Machine-learning estimates, not calculations

ML-r2SCAN+rVV10 run on LaMg₃(110) deposited on ZrS(001) finished: work of separation = 1.01 J m⁻²
ML-r2SCAN+rVV10 run on HgCdTe₂(001) [zincblende (100)] deposited on CuInS₂(110) finished: work of separation = 0.33 J m⁻²
ML-r2SCAN+rVV10 run on CoB(210) deposited on Si(110) (remark: this method failed a lab check: work of separation) finished: work of separation = 3.28 J m⁻²
ML-r2SCAN+rVV10 run on P-3m1 Ta2C(0001) on Ccce AuSn4(001) finished: work of separation = 2.89 J m⁻²
ML-r2SCAN+rVV10 run on Hf₃AlN(001) deposited on GaAs(110) (remark: this method failed a lab check: work of separation) finished: work of separation = 2.08 J m⁻²
ML-r2SCAN+rVV10 run on Al(100) deposited on SrMg₂Sb₂(0001) (remark: this method failed a lab check: work of separation) finished: work of separation = 0.77 J m⁻²
ML-r2SCAN+rVV10 run on ZnSe(110) deposited on K₂O(111) finished: work of separation = 0.24 J m⁻²
ML-r2SCAN+rVV10 run on I41md NbAs(001) on P-3m1 Sc2C(0001) finished: work of separation = 3.1 J m⁻²
ML-r2SCAN+rVV10 run on Ir(001) in contact with S-terminated Ti₂SC(0001) (remark: this method has passed no lab check, and failed one on pairs that react) finished: work of separation = 2.7 J m⁻²
ML-r2SCAN+rVV10 run on YB₄(001) deposited on ZrSiS(001) finished: work of separation = 1.72 J m⁻²
ML-r2SCAN+rVV10 run on Rb₂Te(111) deposited on K₃AuO(110) finished: work of separation = 0.39 J m⁻²
ML-r2SCAN+rVV10 run on SrH₂(001) deposited on YOF(0001) finished: work of separation = 0.71 J m⁻²